README: all listed values are machine-learned estimates of what the stated method would give and should not be cited as calculations or measurements. Some random noise has been added.

The surrogate HSE06 defect-pair binding energy for substitutional Zr on the Hf site and Ni on the Si sublattice in adjacent positions in the HfSiO4 lattice (remark: all defects neutral) is 0.6 eV.
Applied to a complex of Sb at a site normally held by O and substitutional Ag on the Zr site at nearest-neighbour separation in monoclinic ZrO2, surrogate HSE06 gives the binding energy (drop in energy from two distant neutral defects to one neutral pair) as 4.9 eV.
Checked the surrogate HSE06 pairing energy (isolated neutral defects minus neutral pair, positive if bound) for Mo at a site normally held by C in the first coordination shell of the Al interstitial in C and got 4.51 eV.
With exchange and correlation described by surrogate HSE06, the binding energy (energy released when two neutral defects form a neutral pair) for Ge occupying one Ga site directly beside Ag on the Ga sublattice in In0.5Ga0.5As, with In and Ga in alternate (001) planes (the real alloy is mostly random) is about 1.1 eV.
Entry for a complex of one Ti atom in place of a host Ga atom and one H atom in an interstitial position at nearest-neighbour separation in zinc-blende GaAs: surrogate HSE06 binding energy (separated minus paired, all defects neutral) = 1.4 eV.
When an adsorbed O atom adjacent to the Re-on-Mo substitution in monolayer MoS2 is treated with surrogate HSE06, the neutral binding energy (referenced to the two isolated neutral defects, positive if pairing is favoured) is 1.26 eV.
In surrogate HSE06, the neutral binding energy (referenced to the two isolated neutral defects, positive if pairing is favoured) associated with SnO2 with Si on the O sublattice sitting right next to the Sr-on-Sn substitution is about 3.0 eV.
This section concerns Cr substituting for N as a nearest neighbour of Mo substituting for N in Si2N2O, whose pair stabilization energy (energy saved by combining two neutral defects into a neutral complex) in surrogate HSE06 is 0.93 eV.
System: GaAs with one Cl atom in an interstitial position sitting right next to Cl at a site normally held by As (remark: all defects neutral); functional: surrogate HSE06; defect-defect binding energy: 2.94 eV.
For a pair of adjacent defects in Cu2O comprising the O monovacancy and one P atom in place of a host Cu atom (remark: all defects neutral), we find the surrogate HSE06 pairwise binding energy to be about 1.7 eV.
Checked the surrogate HSE06 defect-defect binding energy for a pair of adjacent defects in orthorhombic Si2N2O comprising a vacancy left by a missing N atom and an interstitial H atom (remark: all defects neutral) and got 4.23 eV.
